Output of a DFT surrogate for known or invented materials (not simulated directly)

Crystal & Space group & Functional & Highest infrared intensity among the vibrational modes [km/mol] \\
\hline
HgSrO2 & Pna2_1, #33 & ML-r²SCAN & 483 \\
Zn2InScSe2S2 & C2 & ML-r²SCAN & 529 \\
PbSb2O4 & C2/m, #12 & ML-r2SCAN+rVV10 and r2SCAN & 1633 \\
MgOs(AsO4)2 & C2/m, #12 & ML-r²SCAN & 2081 \\
RbNaGdSbO5 & P4/nmm, #129 & ML-r2SCAN and HSE06 & 1318 \\
Mg2Ge6Te9Pt2S9 & Pc, #7 & ML-r2SCAN+rVV10 and r2SCAN & 786 \\
SrFeTeSe2S2 & P2_1/c, #14 & ML-r²SCAN & 347 \\
Ca11(CN2)2N6 & P42/mnm & ML-r²SCAN & 5580 \\
PdAs2O6 & P-31m & ML-r2SCAN and HSE06 & 3693 \\
BaGdON & Pca2_1, #29 & ML-r²SCAN & 1122 \\
LaLu3(BO3)4 & R32, #155 & ML-r²SCAN & 6276 \\
GdSn2O4I & P4/mmm & ML-r2SCAN and HSE06 & 3724 \\